| compound | symmetry | method | plasma frequency [eV] |
|---|---|---|---|
| MoCr2Ge | C2/m, No. 12 | ML-DFT (r2SCAN) | 2.79 |
| Nb2Ti2Sb2N | I4/mmm | ML-DFT (r2SCAN) | 2.91 |
| Sc4Ni3Ir | Im-3m | ML-DFT (r2SCAN) | 5.32 |
| Sc12ZrAu3 | P4/mmm, No. 123 | ML-DFT (r2SCAN) | 1.79 |
| Ca3Pd8Bi | P3m1, No. 156 | ML-DFT (r2SCAN) | 2.67 |
| BaMgIn3 | I4mm, No. 107 | ML-DFT (r2SCAN) | 4.14 |
| ZrTaAl2 | Pnma, No. 62 | ML-DFT (r2SCAN) | 2.94 |
| TiHgGa2 | P4/mmm | ML-DFT (r2SCAN) | 5.15 |
| Nb5IrPt4 | P4/mmm, No. 123 | ML-DFT (r2SCAN) | 6.12 |
| ScRhPSn | F-43m | ML-DFT (r2SCAN) | 4.57 |
| YRhOsS5 | P-1, No. 2 | ML-DFT (r2SCAN) | 1.15 |
| Ce3RuSn6 | Cmcm, No. 63 | ML-DFT (r2SCAN) | 2.01 |
| Ti8S3 | C2/m, No. 12 | ML-DFT (r2SCAN) | 1.85 |
| Mg2Ag9Au | P4/mmm | ML-DFT (r2SCAN) | 7.60 |
| CaSc4Si4Se8 | C2, No. 5 | ML-DFT (r2SCAN) | 1.45 |
| Ta6Mn7 | R-3m, No. 166 | ML-DFT (r2SCAN) | 1.82 |